Estimates for ideal, clean interfaces

Formula  Method  Remark  Interface separation energy [J/m²]
Pnma TiB(001) on Pm-3m SrTiO3(100)  ML-r²SCAN+rVV10  this method failed a lab check: work of separation  2.84
P-3m1 SnSe2(0001) on I-42d CuInS2(101)  ML-r²SCAN+rVV10  -  0.27